Machine-learning estimates, not calculations

Pm-3m ScAl3(111) covered by Fd-3m LiGa(111)
functional: surrogate r2SCAN+rVV10
interfacial work of separation: 1.2 J m⁻²

P6_3/mmc Ti2GaN(0001) covered by Pm-3m HfRu(111)
functional: surrogate r2SCAN+rVV10
interfacial work of separation: 4.9 J m⁻²